Estimated by a model fitted to DFT

surrogate r²SCAN+rVV10 run on Cu₃Sn(100) on a tetragonal GeO₂(100) substrate (remark: this method failed a lab check: work of separation) finished: W_sep = 0.4 J/m^2
surrogate r²SCAN+rVV10 run on TbTe(100) on a KCuO₂(010) substrate (remark: this method failed a lab check: work of separation) finished: W_sep = 1.1 J/m^2